Estimated by a model fitted to DFT

cuprite Cu2O (110) with a hexagonal LaGa2 (10-11) overlayer
functional: ML-r2SCAN+rVV10
remark: this method failed a lab check: work of separation
work of interfacial separation: 2.5 J m⁻²

tetragonal HfO2 (001) with a fcc Co (111) overlayer
functional: ML-r2SCAN+rVV10
remark: this method failed a lab check: work of separation
work of interfacial separation: 1.4 J m⁻²

tetragonal NbTe4 (110) with a hexagonal YB2 (10-11) overlayer
functional: ML-r2SCAN+rVV10
work of interfacial separation: 1.7 J m⁻²

hexagonal Pt2Ge (10-10) with an orthorhombic PdGe (111) overlayer
functional: ML-r2SCAN+rVV10
work of interfacial separation: 2.8 J m⁻²

Fm-3m Au(111) on I4/mcm Ta2Si(101)
functional: ML-r2SCAN+rVV10
work of interfacial separation: 3.2 J m⁻²

orthorhombic CaTi2O4 (010) with a tetragonal TiAl (001) overlayer
functional: ML-r2SCAN+rVV10
work of interfacial separation: 3.6 J m⁻²

zinc-blende AlSb (110) with a cubic RbH (110) overlayer
functional: ML-r2SCAN+rVV10
work of interfacial separation: 1.2 J m⁻²

rhombohedral LiPb (01-12) with a L12 VRh3 (100) overlayer
functional: ML-r2SCAN+rVV10
work of interfacial separation: 2.7 J m⁻²

Ccce AuSn4(010) on Fm-3m NdTe(100)
functional: ML-r2SCAN+rVV10
work of interfacial separation: 1.2 J m⁻²

rhombohedral IrF3 (0001) with a L10 NbIr (101) overlayer
functional: ML-r2SCAN+rVV10
remark: this method failed a lab check: work of separation
work of interfacial separation: 3.5 J m⁻²

Pbam Ru5Si3(110) on Fm-3m Co2MnSi(110)
functional: ML-r2SCAN+rVV10
work of interfacial separation: 4.4 J m⁻²

Cmcm YGe3(010) on F-43m ZnSe(110)
functional: ML-r2SCAN+rVV10
remark: this method failed a lab check: work of separation
work of interfacial separation: 1.3 J m⁻²

rock-salt LaBi (100) with a rock-salt NdTe (100) overlayer
functional: ML-r2SCAN+rVV10
work of interfacial separation: 1.3 J m⁻²

Fm-3m LaSe(100) on C2/m CoGe(100)
functional: ML-r2SCAN+rVV10
work of interfacial separation: 1.9 J m⁻²

cubic HfRu (110) with a tetragonal CoPt (001) overlayer
functional: ML-r2SCAN+rVV10
work of interfacial separation: 5 J m⁻²

cubic TiRu (100) with a delafossite PtCoO2 (0001) overlayer
functional: ML-r2SCAN+rVV10
work of interfacial separation: 6.9 J m⁻²

monoclinic YTaO4 (010) with a hexagonal Ru (10-11) overlayer
functional: ML-r2SCAN+rVV10
remark: this method failed a lab check: work of separation
work of interfacial separation: 1.3 J m⁻²

La(001) on HfSi2(111) (C49 structure)
functional: ML-r2SCAN+rVV10
remark: this method has passed no lab check, and failed one on pairs that react
work of separation (WoS): 2.9 J m⁻²

cubic SrS (100) with a cubic BaO (100) overlayer
functional: ML-r2SCAN+rVV10
work of interfacial separation: 0.4 J m⁻²

hexagonal Zr5Al3C (10-10) with an oP10-CrB4 (100) overlayer
functional: ML-r2SCAN+rVV10
work of interfacial separation: 4.7 J m⁻²

pyrochlore Gd2Ti2O7 (100) with a cubic Cu3Au (100) overlayer
functional: ML-r2SCAN+rVV10
remark: this method failed a lab check: work of separation
work of interfacial separation: 1.1 J m⁻²

Fm-3m Ag(110) on I41/a BaWO4(112)
functional: ML-r2SCAN+rVV10
remark: this method failed a lab check: work of separation
work of interfacial separation: 0.6 J m⁻²

P63/mmc Ti(0001) on Pnma SrCaSi(100)
functional: ML-r2SCAN+rVV10
remark: this method failed a lab check: work of separation
work of interfacial separation: 1.6 J m⁻²

I-42d ZnSnAs2(100) on Pnma CaZrO3(010)
functional: ML-r2SCAN+rVV10
work of interfacial separation: 1.1 J m⁻²